Task: estimate the ML-r2SCAN+rVV10 result for the (100) surface of CsAgTeS3 (P21/c).
Answer: ionization potential 4.73 eV

Q: What does ML-r2SCAN give for Nb8SiP2O29 (C2)?
A: The static relative permittivity is 25.3.